Cs2GeSe3 (C2/m) by ML-r²SCAN+rVV10 (remark: without LO-TO splitting) -> highest optical phonon frequency at Γ 317 1/cm
CeTlP2Se7S (P-1) by ML-r²SCAN+rVV10 -> shear elastic modulus 8.3 GPa
Fe(110)/MgCO3(10−14) by ML-r²SCAN+rVV10 with HSE06 band edges -> electron Schottky barrier 2.51 eV
strontium-antimony-tellurium-selenium glass (15 at.% Sr, 25 at.% Sb, 39 at.% Te and 21 at.% Se) by ML-r2SCAN (remark: a learned potential made the glass) -> ε_s 31.7
Zn2Ta8Hf6Si2C (P-1) by ML-PBEsol -> shear elastic modulus 81 GPa
amorphous Si80Ti20 oxynitride with 29% N by ML-r2SCAN (remark: a learned potential made the glass) -> energy of formation -2.31 eV atom⁻¹
Mg3Tm2Ge2O10 (P21/c), at 300 K by ML-r2SCAN -> k_L (no isotope scattering) 4.5 W/m·K
TaN(11-20) (P-62m)/Mg2GeO4(111) (Fd-3m) contact by ML-r²SCAN+rVV10 with HSE06 band edges (remark: this method failed a lab check) -> electron Schottky barrier 1.69 eV
Zn2Ba3 (P4/mbm), (110) facet by ML-r²SCAN+rVV10 -> surface energy γ 0.50 J m⁻²
a-P0.5La0.5O1.22N0.52 on 4H-SiC by ML-r²SCAN with hybrid band edges (remark: a learned potential made the glass; this method failed a lab check) -> conduction band lineup (P0.5La0.5O1.22N0.52 measured from 4H-SiC) 1.81 eV
CsN3(112) (I4/mcm) grown on Sb(0001) (R-3m), lattice match 2 by ML-r²SCAN+rVV10 (remark: this method failed a lab check) -> interfacial work of separation 0.27 J m⁻²
Al0.1875Ga0.8125As/AlSb grown on GaP0.0625Sb0.9375(001) by ML-HSE06 + spin-orbit coupling (remark: this method failed a lab check) -> valence band lineup (Al0.1875Ga0.8125As measured from AlSb) -0.03 eV
Ga3Ru7 (P63mc) by ML-r2SCAN -> intrinsic resistivity at 300 K 117 μΩ·cm
SnLa2SrN (P4/mmm) by ML-r²SCAN+rVV10 -> estimated energy band gap 0.00 eV
VSnInCl6 (P312) by ML-r²SCAN+U+rVV10 and HSE06 -> optical dielectric constant 4.51
F impurity in Cu at T = 500 K by ML-r2SCAN -> grain-boundary segregation free energy ΔG_seg -0.97 eV